ML-r²SCAN+rVV10 predicts that the In(001)/1L-MoTe2 junction has an unrelaxed work of adhesion of 0.41 J/m^2.
ML-r²SCAN+rVV10 predicts that monolayer SnSe2 on Hf(0001) has an unrelaxed work of adhesion of 6.79 J/m^2.
ML-r²SCAN+rVV10 predicts that the Sb(0001)/1L-GeS junction has an unrelaxed work of adhesion of 0.32 J/m^2.
ML-r²SCAN+rVV10 gives monolayer phosphorene on Mo(111) an unrelaxed work of adhesion of 5.60 J/m^2.
ML-r²SCAN+rVV10 gives the Ag(111)/1L-ZrS3 junction an unrelaxed work of adhesion of 0.69 J/m^2.
ML-r²SCAN+rVV10 predicts that the Fe(110)/1L-phosphorene junction has an unrelaxed work of adhesion of 3.87 J/m^2.
ML-r²SCAN+rVV10 gives the Tl(10-10)/1L-antimonene junction an unrelaxed work of adhesion of 0.44 J/m^2.
ML-r²SCAN+rVV10 gives monolayer arsenene on Tl(10-10) an unrelaxed work of adhesion of 0.42 J/m^2.
ML-r²SCAN+rVV10 gives the Sc(10-10)/1L-phosphorene junction an unrelaxed work of adhesion of 5.65 J/m^2.
ML-r²SCAN+rVV10 predicts that the NbN(100)/1L-BiOI junction has an unrelaxed work of adhesion of 0.69 J/m^2.
ML-r²SCAN+rVV10 predicts that the TiC(100)/1L-SnSe2 junction has an unrelaxed work of adhesion of 0.62 J/m^2.
ML-r²SCAN+rVV10 predicts that the Ir(111)/1L-GaTe junction has an unrelaxed work of adhesion of 1.23 J/m^2.
ML-r²SCAN+rVV10 predicts that the Au(111)/1L-TiS3 junction has an unrelaxed work of adhesion of 0.64 J/m^2.
ML-r²SCAN+rVV10 predicts that the Ni(100)/1L-Sb2Te3 junction has an unrelaxed work of adhesion of 2.68 J/m^2.
ML-r²SCAN+rVV10 predicts that monolayer PtTe2 on TiSe2 has an unrelaxed work of adhesion of 0.30 J/m^2.
ML-r²SCAN+rVV10 gives monolayer MoSSe (S side down) on Sc(0001) an unrelaxed work of adhesion of 3.03 J/m^2.
ML-r²SCAN+rVV10 predicts that monolayer SnO on Td-WTe2 has an unrelaxed work of adhesion of 0.20 J/m^2.
ML-r²SCAN+rVV10 gives the Pt(100)/1L-BiOCl junction an unrelaxed work of adhesion of 0.65 J/m^2.
ML-r²SCAN+rVV10 gives the AuAl2(111)/1L-HfSe2 junction an unrelaxed work of adhesion of 0.69 J/m^2.
ML-r²SCAN+rVV10 gives the TiSe2/1L-HfS2 junction an unrelaxed work of adhesion of 0.26 J/m^2.
ML-r²SCAN+rVV10 predicts that the Ta2Se/1L-PtS2 junction has an unrelaxed work of adhesion of 0.38 J/m^2.
ML-r²SCAN+rVV10 predicts that the ZrSiS/1L-MoSSe (Se side down) junction has an unrelaxed work of adhesion of 0.30 J/m^2.
ML-r²SCAN+rVV10 predicts that the Td-MoTe2/1L-PtS2 junction has an unrelaxed work of adhesion of 0.29 J/m^2.
ML-r²SCAN+rVV10 gives the As(0001)/1L-WS2 junction an unrelaxed work of adhesion of 0.27 J/m^2.
ML-r²SCAN+rVV10 gives the Os(10-10)/1L-InSe junction an unrelaxed work of adhesion of 3.60 J/m^2.
ML-r²SCAN+rVV10 gives the Ta(111)/1L-Sb2Te3 junction an unrelaxed work of adhesion of 4.90 J/m^2.
ML-r²SCAN+rVV10 predicts that monolayer MoSe2 on PdBi2 has an unrelaxed work of adhesion of 0.36 J/m^2.
ML-r²SCAN+rVV10 predicts that the Ag(110)/1L-PdSe2 junction has an unrelaxed work of adhesion of 1.00 J/m^2.
ML-r²SCAN+rVV10 gives the Td-WTe2/1L-WSi2N4 junction an unrelaxed work of adhesion of 0.27 J/m^2.
ML-r²SCAN+rVV10 gives the Pd(100)/1L-SnS2 junction an unrelaxed work of adhesion of 2.22 J/m^2.
ML-r²SCAN+rVV10 gives the Rh(100)/1L-PtS2 junction an unrelaxed work of adhesion of 2.17 J/m^2.
ML-r²SCAN+rVV10 gives the Tl(10-10)/1L-WSSe (Se side down) junction an unrelaxed work of adhesion of 0.37 J/m^2.